Estimates for ideal, clean interfaces

* Zn(0001) on SnO(001): ML-estimated r²SCAN+rVV10 (remark: this method failed a lab check: a work of adhesion's change between two substrates) work of separation 0.4 J/m²
* hexagonal LaCu2(0001) grown on tetragonal ZrSiSe(001): ML-estimated r²SCAN+rVV10 work of separation 1.7 J/m²
* orthorhombic Fe3C(010) grown on orthorhombic MgGeN2(100): ML-estimated r²SCAN+rVV10 (remark: this method failed a lab check: work of separation) work of separation 2.7 J/m²
* Pmmn Cu3Al(001) on Fd-3m LuRh2(100): ML-estimated r²SCAN+rVV10 work of separation 3.3 J/m²
* cubic Mo3Si(110) grown on rhombohedral AgInO2(01-12): ML-estimated r²SCAN+rVV10 (remark: this method failed a lab check: work of separation) work of separation 2.7 J/m²
* WC-type MoP(0001) grown on monoclinic BaBiO3(111): ML-estimated r²SCAN+rVV10 (remark: this method failed a lab check: work of separation) work of separation 3.6 J/m²
* fcc Pd(100) grown on orthorhombic Pd7Se4(010): ML-estimated r²SCAN+rVV10 work of separation 2.6 J/m²
* cubic RbBr(100) grown on cubic CaO(100): ML-estimated r²SCAN+rVV10 work of separation 0.3 J/m²
* hexagonal BaAg5(0001) grown on rhombohedral InF3(0001): ML-estimated r²SCAN+rVV10 (remark: this method failed a lab check: work of separation) work of separation 1.7 J/m²
* tetragonal CrO2(100) grown on rhombohedral Ni3C(10-14): ML-estimated r²SCAN+rVV10 work of separation 2.5 J/m²
* orthorhombic Si2N2O(010) grown on hexagonal BN(0001): ML-estimated r²SCAN+rVV10 work of separation 0.4 J/m²
* cubic LaNi2(111) grown on zinc-blende AlSb(111)B: ML-estimated r²SCAN+rVV10 (remark: this method failed a lab check: work of separation) work of separation 2.7 J/m²
* α-Ga(001) grown on hexagonal Zr(0001): ML-estimated r²SCAN+rVV10 work of separation 3.3 J/m²
* rhombohedral HgIn(01-12) grown on tetragonal W5Si3(110): ML-estimated r²SCAN+rVV10 work of separation 2.2 J/m²
* tetragonal NbP(101) grown on orthorhombic Rh2S3(010): ML-estimated r²SCAN+rVV10 (remark: this method failed a lab check: work of separation) work of separation 2.9 J/m²
* Pd(001) on Hf-terminated HfB2(0001): ML-estimated r²SCAN+rVV10 (remark: this method has passed no lab check, and failed one on pairs that react) work of separation 5.9 J/m²
* perovskite GdGaO3(100) grown on rhombohedral GeTe(11-20): ML-estimated r²SCAN+rVV10 work of separation 0.5 J/m²
* tetragonal InGaSb2(100) [zincblende (110)] grown on MoSi2-type OsAl2(001): ML-estimated r²SCAN+rVV10 work of separation 1.3 J/m²
* Mg(0001) on Ta2Si(101): ML-estimated r²SCAN+rVV10 (remark: this method has passed no lab check, and failed one on pairs that react) work of separation 2.2 J/m²
* kagome CoSn(10-10) grown on monoclinic ZrS3(001): ML-estimated r²SCAN+rVV10 (remark: this method failed a lab check: work of separation) work of separation 1 J/m²
* rhombohedral PdCoO2(0001) grown on vacancy-ordered double perovskite Cs2ZrCl6(110): ML-estimated r²SCAN+rVV10 (remark: this method failed a lab check: work of separation) work of separation 0.8 J/m²
* tetragonal CuAu(110) grown on cubic YZn(100): ML-estimated r²SCAN+rVV10 work of separation 3.2 J/m²
* hexagonal Be(0001) grown on cubic Ge(111): ML-estimated r²SCAN+rVV10 (remark: this method failed a lab check: work of separation) work of separation 2.1 J/m²
* cubic Ge(111) grown on tetragonal PdSe(100): ML-estimated r²SCAN+rVV10 work of separation 1.7 J/m²